Estimates, from a fitted model

# ML-estimated dielectric constant; ML-estimated bulk modulus [GPa]; ML-estimated Debye temperature [K]; ML-estimated band gap [eV]; ML-estimated total thermal conductivity [W/mK]
SP2O6 (Pmna) is 4.91 20.4 304 6.48 3.94
Ca3Sb2EuO is 18.8 52 263 1.09 1.55
Sr2Ti2GeSiO10 is 40.1 118 489 3.48 1.90
Sr3TiFe0.95Al0.05O6.76 is 29.5 136 477 2.12 2.02
Sm2SnZnO6 is 18.1 163 421 4.40 3.02
CoMoWO6 is 19.0 173 437 1.70 4.04
MnCl is 8.1 25.6 231 3.01 2.65
AlS is 8.7 31.9 323 2.64 11.6
MnYTeSe6 is 18.4 37.7 194 0.94 1.08
Cs3Ni2Br7 is 6.2 14.2 122 2.29 0.58
barium cadmium niobate (Ba3CdNb2O9) is 57 133 385 3.71 1.95
RbNbCr2N6 is 14.5 66 383 1.48 5.1
Tl3OSe3 is 24.0 20.4 112 1.19 0.433
Ba5P2Ta2O15 is 14.4 80 337 4.52 1.65
Sc2MnCoO6 is 17.9 191 553 1.55 3.50
Ba3SrNb2S9 is 28.2 46.2 243 1.75 0.69
NdNb2AgO7 is 33.4 126 375 3.24 1.14
Mg3Ni6Se2I2O12 is 7.5 81 383 2.99 2.54
SrLaMgNbO6 is 25.9 140 478 4.00 2.21
Rb2Sn3I8 is 19.0 12.6 112 2.18 0.347
ZrNbAlO6 is 24.0 199 638 4.27 3.36
HgIn(NH2)4 is 7.7 26.7 275 2.85 2.34
Cu2SiO4 is 7.6 96 479 2.60 5.4
Co2TeO3Cl2 (No. 56) is 8.1 38.9 264 3.40 1.96